1. CaBe<sub>8</sub>N<sub>6</sub> [No. 174], Ca on the N site (Ca<sub>N</sub>): ML-r2SCAN with HSE06 band edges (remark: further charges may be stable) trap depth E<sub>c</sub> − E<sub>t</sub> (0/+) 0.98 eV
2. strontium orthoplumbate [No. 55]: ML-r2SCAN+rVV10 electron effective mass for density of states calculations 0.40 m₀
3. RbCrV<sub>2</sub>O<sub>7</sub> [No. 13], temperature: 300 K: ML-r2SCAN+U κ<sub>lat</sub> (grain size 100 nm) 3.14 W m-1 K-1
4. SiTiSbAs [No. 186]: ML-r²SCAN Poisson's ratio ν 0.237
5. AgCuWO<sub>6</sub> [No. 15]: ML-r2SCAN shifted to the HSE06 gap limiting efficiency of a 0.5-micrometre-thick solar cell based on the direct absorption spectrum 25.2 %
6. magnesium formate dihydrate [No. 14]: ML-r2SCAN+rVV10 shifted to the HSE06 gap 589 nm birefringence 0.104
7. Li<sub>2</sub>Pd<sub>2</sub>H<sub>3</sub> [No. 123]: ML-r²SCAN ε<sub>2</sub>^inter(1.5 eV) 4.63
8. BaZrSb2O6 [P-3m1]: ML-r2SCAN+U m*<sub>DOS</sub>,h 2.29 m₀
9. Ba<sub>6</sub>Cu<sub>11</sub>F<sub>34</sub> [No. 2]: ML-r2SCAN shifted to the HSE06 gap photon energy hν at the 1 per micron onset of direct absorption 4.56 eV
10. SrErReN4 [P21/m]: ML-r2SCAN shifted to the HSE06 gap direct optical absorption coefficient α at λ = 589 nm 0.0 per μm
11. NaCaOF [No. 129]: ML-r2SCAN+rVV10 atomic volume 13.4 Å3/atom
12. Mg<sub>8</sub>In<sub>3</sub>Sn<sub>2</sub> [No. 65]: ML-r2SCAN+rVV10 ε<sub>2</sub>^inter(0.75 eV) 25.0